These calculated values have been blurred a little, so none is exact.

Approximate HSE06 predicts the metastable transition level above valence band (+2/+1) for the Cl_Se–Cl_Se complex in ZnSe to be 2.4 eV.
Entry for the C_B–Mg_B complex in hexagonal BN: approximate r²SCAN metastable transition level above valence band (0/-1) = about 4.54 eV.
For S on O's site next to Sr on Hf's site in monoclinic HfO2 (P21/c), the metastable transition level above valence band (0/-1) expected from approximate HSE06 is about 2.85 eV.
With exchange and correlation described by approximate HSE06, the metastable transition level above valence band (+2/+1) for the Al_Hf–N_O complex in monoclinic HfO2 (P2_1/c, No. 14) is about 2.4 eV.
Within approximate HSE06, the metastable transition level above valence band (-2/-3) for the O_i–O_i complex in beta-Si3N4 (remark: O_i–O_i can rearrange into a lower defect) comes to about 5.64 eV.
Going by approximate HSE06, the metastable transition level above valence band (+2/+1) for the Mo_In–O_i complex in cubic In2O3 should be 0.7 eV.
Within the approximate HSE06 approximation, the metastable transition level above valence band (+1/0) for the H_i–H_i complex in cubic Y2O3 takes the value about 1.25 eV.
Using approximate r²SCAN, we find that the metastable transition level above valence band (-2/-3) for the H_i–O_i complex in alpha-Al2O3 (remark: the host may rearrange around H_i–O_i(-3)) is about 4.3 eV.
If approximate HSE06 is used for the N_O–H_i complex in anatase (TiO2), the resulting metastable transition level above valence band (+5/+4) is about 2.62 eV.
With exchange and correlation described by approximate r²SCAN, the metastable transition level above valence band (+6/+5) for the Mo_In–N_O complex in bixbyite In2O3 (Ia-3, No. 206) is -0.68 eV.
